Within ML-r²SCAN+rVV10, half-Heusler YPtSb(100) on tetragonal AgLaOS(001) (remark: this method failed a lab check) is found to have an interfacial work of separation of 1.72 J m-2. The (01-12) surface of Tl2(CN2)3 (R-3c) was studied in ML-DFT-r2SCAN, where its E_vac − E_VBM equals 6.42 eV. SnSe(100) (Pnma) with a NaCl-type LiH(100) overlayer was studied in ML-r²SCAN+rVV10 with HSE06 band edges, where its VBM of LiH relative to SnSe equals -0.72 eV. A (1 1 1)-oriented surface of Y₃Si (No. 62) was studied in ML-DFT-r2SCAN, where its E_surf equals 1.18 J m-2. C₆H₂₂N₂O₆P₂ (No. 14) was studied in ML-r²SCAN+rVV10, where its hole effective mass equals 15.0 mₑ. Within ML-r²SCAN+rVV10 with HSE06 band edges, a film of cubic TiW(111) [bcc (111)] on rhombohedral YOF(0001) (remark: this method failed a lab check) is found to have a φBn of 1.78 eV. the YAu–H-terminated diamond(001) interface was studied in ML-DFT-r2SCAN, where its interface energy equals 1.15 J m-2. InHf₃F₁₅ (No. 167) (absolute temperature 300 K) was studied in ML-DFT-r2SCAN, where its kL (no isotope scattering) equals 2.55 W/mK.